A fitted model's guesses for real and hypothetical materials (not calculations).

Calculations on MgOsH8 (I-4) with ML-DFT-r2SCAN yield a hole mass of 3 m_e.
With ML-r2SCAN+rVV10 with HSE06 band edges, we obtain for Ta(110) on Si2N2O(110) (sinoite structure) an electron barrier of 3.6 eV.
Calculations on monoclinic Cs2Tl13I2Br13 (C2/m) with ML-r2SCAN+rVV10 yield a hole mass of 0.7 m_e.
Calculations on monoclinic RbW3O7F5 (C2/m) with ML-r2SCAN+rVV10 yield an energy of formation of -2.6 eV per atom.
With ML-HSE06+SOC, we obtain for Al0.625Ga0.375P/GaAs on Zn0.625Cd0.375Se(001) (remark: this method failed a lab check) an electron barrier from the first layer into the second of 0.0 eV.
Calculations on monoclinic ordered Cs0.5Li0.5BeI1.5Br1.5 (P2_1) with ML-r2SCAN+rVV10 yield a hole mass of 4 m_e.
Calculations on hexagonal Y2Ge3O9 (P6_3/m) with ML-DFT-r2SCAN yield a hole mass of 4 m_e.
With ML-r2SCAN+rVV10 with HSE06 band edges, we obtain for F on Se's site in Ba3In6SnGeSe16 (P-3) (in the growth that favours it most) (remark: further charges may be stable) a formation energy with Fermi level in mid gap of 0.6 eV.
Calculations on trigonal Cs2In4O7 (P-31m) with ML-DFT-r2SCAN yield a mean lattice thermal conductivity with one isotope of each element at 300 K by the Boltzmann equation in r2SCAN of 4 W/(m K).
With ML-DFT-r2SCAN, we obtain for trigonal YNiSnH (P-3m1) a predicted band gap of 0.0 eV.
Calculations on rhombohedral HgGaSbTe (R3m) with ML-r2SCAN and r2SCAN+rVV10 yield an electronic permittivity of 16.
Calculations on tetragonal SrBiCoO4 (I4mm) with ML-DFT-r2SCAN yield a static permittivity of 38.
Calculations on the SiO2 (001) (I-42d)/TaON (100) heterointerface with ML-r2SCAN+rVV10 with HSE06 band edges yield a valence offset (film less substrate) of -2.1 eV.
Calculations on orthorhombic AgPdAlO4 (Imma) with ML-DFT-r2SCAN yield a static permittivity of 13.
With ML-DFT-r2SCAN, we obtain for tetragonal Os2B (I4/mcm) a mean linear thermal expansion at 300 K of 6 ppm/K.
With ML-HSE06+SOC, we obtain for the In0.5Ga0.5Sb/AlAs0.125Sb0.875 heterojunction (substrate: In0.875Al0.125As(001)) (remark: this method failed a lab check) a hole barrier from the first layer into the second of 0.7 eV.
With ML-r2SCAN+rVV10, we obtain for amorphous Ge32S49Te19 (remark: a learned potential made the glass) a density of 3.5 g/cm³.
Calculations on the Al (111)/Sb2O3 (100) interface with ML-r2SCAN+rVV10 (remark: this method failed a lab check) yield a work of separation of 0.3 J/m².
Calculations on NaBeP (P4/m) with ML-r2SCAN+rVV10 yield a mean electron mass of 0.6 electron masses.
Calculations on SrAlSb2 (C2/c) with ML-r2SCAN+rVV10 yield a predicted band gap of 0.4 eV.
With an ML model of a dielectric-dependent hybrid+SOC, we obtain for BaSn0.5Ti0.5O3/LaSc0.25Lu0.75O3 on GdScO3(001) (remark: this method failed a lab check) an electron barrier from the first layer into the second of 2.3 eV.
With ML-DFT-HSE06, we obtain for monoclinic Nd3YTa4Sb8Ir8 (Cc) a static permittivity of 24.
Calculations on Ge0.875Sn0.125/Sn on Si0.25Ge0.75(001) with ML-HSE06+SOC (remark: this method failed a lab check) yield a hole barrier from the first layer into the second of 0.2 eV.
Calculations on P on S's site in Bi2S3 (R-3m) (in the growth that favours it most) with ML-r2SCAN+rVV10 with HSE06 band edges (remark: further charges may be stable) yield a formation energy with Fermi level in mid gap of 1.1 eV.